Properties predicted by machine learning.

aluminium orthovanadate (#141), O self-interstitial, growth conditions giving the lowest defect formation energy
functional: ML-r2SCAN with HSE06 band edges
remark: further charges may be stable
formation energy E_f of the defect with charge +1 for a Fermi level at the top of the valence band: 1.96 eV

AlNiDy3S7 (#173), vacant Dy site, growth conditions giving the lowest defect formation energy
functional: ML-r2SCAN with HSE06 band edges
remark: further charges may be stable
formation energy E_f of the defect with charge +1 for a Fermi level at the top of the valence band: 1.94 eV

tristrontium phosphate (#166), Li on the Sr site, growth conditions giving the lowest defect formation energy
functional: ML-r2SCAN with HSE06 band edges
remark: further charges may be stable
formation energy E_f of the defect with charge +1 for a Fermi level at the top of the valence band: 1.85 eV

aluminium trifluoride (#167), Si on the Al site, growth conditions giving the lowest defect formation energy
functional: ML-r2SCAN with HSE06 band edges
remark: further charges may be stable
formation energy E_f of the defect with charge +1 for a Fermi level at the top of the valence band: -5.02 eV

CaIn2O4 (Fd-3m), Sn on In's site, in the growth that favours it most
functional: ML-r2SCAN with HSE06 band edges
remark: further charges may be stable
formation energy E_f of the defect with charge +1 for a Fermi level at the top of the valence band: -2.79 eV

AgCd2AlS4 (I-42m), Si on Al's site, in the growth that favours it most
functional: ML-r2SCAN with HSE06 band edges
remark: further charges may be stable
formation energy E_f of the defect with charge +1 for a Fermi level at the top of the valence band: -1.11 eV

TiAlO4 (#13), vacant Al site, growth conditions giving the lowest defect formation energy
functional: ML-r2SCAN with HSE06 band edges
remark: further charges may be stable
formation energy E_f of the defect with charge +1 for a Fermi level at the top of the valence band: 4.35 eV

Zn3O9Te2 (#11), H interstitial, growth conditions giving the lowest defect formation energy
functional: ML-r2SCAN with HSE06 band edges
remark: further charges may be stable
formation energy E_f of the defect with charge +1 for a Fermi level at the top of the valence band: -1.83 eV

potassium metatitanate (#63), Al on the Ti site, growth conditions giving the lowest defect formation energy
functional: ML-r2SCAN with HSE06 band edges
remark: further charges may be stable
formation energy E_f of the defect with charge +1 for a Fermi level at the top of the valence band: 0.72 eV

HgCu2SiTe2S2 (#5), Mg on the Cu site, growth conditions giving the lowest defect formation energy
functional: ML-r2SCAN with HSE06 band edges
remark: further charges may be stable
formation energy E_f of the defect with charge +1 for a Fermi level at the top of the valence band: 0.34 eV

In2Ca5Sb6 (#55), P on the Sb site, growth conditions giving the lowest defect formation energy
functional: ML-r2SCAN+rVV10 with HSE06 band edges
remark: further charges may be stable
formation energy E_f of the defect with charge +1 for a Fermi level at the top of the valence band: 0.61 eV

β-magnesium pyrovanadate, Eu on the Mg site, growth conditions giving the lowest defect formation energy
functional: ML-r2SCAN with HSE06 band edges
remark: further charges may be stable
formation energy E_f of the defect with charge +1 for a Fermi level at the top of the valence band: -2.09 eV